Surrogate-model predictions

P63/mmc Os(0001)/P63/mmc Tb(0001); ML-predicted r2SCAN+rVV10; work of separation 4.18 J/m²
P63/mmc SrCuAs(0001) on Fm-3m CsF(100); ML-predicted r2SCAN+rVV10; work of separation 0.74 J/m²
Pm-3m PdCu3(110)/F-43m CdS(110); ML-predicted r2SCAN+rVV10 (remark: this method failed a lab check: work of separation); work of separation 1.53 J/m²
P63/mcm Nb5N6(0001)/R-3m KNdTe2(0001); ML-predicted r2SCAN+rVV10 (remark: this method failed a lab check: work of separation); work of separation 0.98 J/m²
P-6m2 WC(10-10)/Fd-3m Ge(110); ML-predicted r2SCAN+rVV10 (remark: this method failed a lab check: work of separation); work of separation 2.6 J/m²
P63/mmc SrCuAs(0001)/P63/mmc MoS2(0001); ML-predicted r2SCAN+rVV10; work of separation 0.85 J/m²
P-3m1 Co2AlSi2(0001) on Pnma NiGe(101); ML-predicted r2SCAN+rVV10; work of separation 2.83 J/m²
P-3m1 SiTe2(10-10)/I4/mmm Bi2O2Se(112); ML-predicted r2SCAN+rVV10 (remark: this method failed a lab check: work of separation); work of separation 0.36 J/m²
P4/mmm FeNi(100)/P42/mnm CrO2(110); ML-predicted r2SCAN+rVV10; work of separation 2.26 J/m²
P63/mmc Tm(0001) on P-31c Ti3O(10-10); ML-predicted r2SCAN+rVV10; work of separation 2.95 J/m²
C2/m Ga4GeO8(001)/P63/mmc MoTe2(0001); ML-predicted r2SCAN+rVV10; work of separation 0.38 J/m²
R-3c Ti2O3(0001)/P-3m1 Nd2O3(0001); ML-predicted r2SCAN+rVV10 (remark: this method failed a lab check: work of separation); work of separation 1.69 J/m²
Pm-3m YMg(110) on F-43m CdTe(110); ML-predicted r2SCAN+rVV10 (remark: this method failed a lab check: work of separation); work of separation 1.49 J/m²
Pbcn Mo2C(111)/I4/mmm Sr3Ti2O7(001); ML-predicted r2SCAN+rVV10 (remark: this method failed a lab check: work of separation); work of separation 1.4 J/m²
Fm-3m Co2FeGa(111)/P63/mmc Ti3AlC2(0001); ML-predicted r2SCAN+rVV10; work of separation 4.95 J/m²
Fd-3m PrMg2(100)/R-3m PtCoO2(11-20); ML-predicted r2SCAN+rVV10; work of separation 3.68 J/m²
Pm-3m MgAu(110)/Ccce AuSn4(001); ML-predicted r2SCAN+rVV10; work of separation 1.2 J/m²
F-43m ZnS(110)/P21/c Sr2B2O5(101); ML-predicted r2SCAN+rVV10; work of separation 0.68 J/m²
I4/mcm Ir3Si(101)/I4/mmm La2BiO2(103); ML-predicted r2SCAN+rVV10; work of separation 2.15 J/m²
Pm-3m Sc3InN(100)/Fm-3m SrF2(110); ML-predicted r2SCAN+rVV10 (remark: this method failed a lab check: work of separation); work of separation 0.78 J/m²
I4/mmm Gd2BiO2(001)/Fm-3m CdF2(111); ML-predicted r2SCAN+rVV10 (remark: this method failed a lab check: work of separation); work of separation 2.74 J/m²
In(101) on top of LaScO3(001); ML-predicted r2SCAN+rVV10 (remark: this method failed a lab check: a work of adhesion's change between two substrates); work of separation 0.75 J/m²
P63/mmc Hf3Al3C5(0001) on Pm-3m Ni3Ge(111); ML-predicted r2SCAN+rVV10; work of separation 3.7 J/m²
R3m NiS(11-20)/I4/mmm Ba2SnO4(001); ML-predicted r2SCAN+rVV10 (remark: this method failed a lab check: work of separation); work of separation 0.57 J/m²